Estimates from a network trained on simulations for known or invented materials (not first-principles results):

We ran ML-r²SCAN + spin-orbit coupling on monoclinic Cd3Zn5Br16 (P2/m, #10) and found that its conduction-band spin-splitting coefficient α is 0.0000 eV Å.
We ran ML-DFT-PBEsol on Hf15OsGe16 (Cm) and found that its volume is 17.9 Å^3/atom.
We ran ML-r²SCAN+rVV10 on NbW2Y4S2 (R3m) and found that its figure of merit ρ_0λ is 30.4 ×10⁻¹⁶ Ω m².
When orthorhombic Co3ZnGe3 (Pmmm, #47) is calculated with ML-DFT-r2SCAN, the largest site-resolved magnetic moment is 0.63 μ_B.
When hexagonal Zr2WB6 (P6/mmm, #191) is calculated with ML-DFT-r2SCAN, the mean interband ε″ (800–2500 nm) is 31.7.
When a Tl (0001)/Ni2Si (100) stack is calculated with ML-r²SCAN+rVV10, the interfacial distance is 1.90 Å.
When RbTiIO6 (P6322) is calculated with ML-r²SCAN shifted to the HSE06 gap, the optical absorption edge at 10 μm⁻¹ (direct transitions only) is 4.83 eV.
When trigonal Na3Li3As2 (P-3m1, #164) is calculated with ML-DFT-r2SCAN, the energy of cohesion is 2.38 eV per atom.
We ran ML-r²SCAN+U on LaScO3 (R-3c) and found that its effective hole mass along the crystallographic c axis is 1.29 m_e.
When Ca3AsSe4Br (P63mc) is calculated with ML-r²SCAN+rVV10, the bulk modulus is 30 GPa.
When a cubic C (100)/tetragonal LaOF (001) stack, coincidence cell 2 is calculated with ML-r²SCAN+rVV10 with HSE06 band edges, the conduction band offset ΔE_c (positive if lower in LaOF) is 0.77 eV.
When orthorhombic SrBe2AsP (Pnnm, #58) is calculated with ML-DFT-HSE06, the estimated direct band gap is 1.20 eV.
We ran ML-DFT-r2SCAN on rhombohedral Y3S2 (R-3m, #166) and found that its figure of merit ρλ along the optimal transport axis is 25.3 ×10⁻¹⁶ Ω m².
When orthorhombic ZnHg2Se3 (Imm2, #44) is calculated with ML-r²SCAN+rVV10 and r²SCAN, the single-crystal elastic constant C11 is 89 GPa.
We ran ML-r²SCAN+rVV10 on orthorhombic Tl5SbSe4Cl2 (Amm2, #38) (temp. 300 K) and found that its κ_L,c is 0.313 W/mK.
We ran ML-DFT-r2SCAN on trigonal ZrScMn7Ge7Ir3Pt3 (P3m1, #156) and found that its formation energy with SOC is -0.55 eV per atom.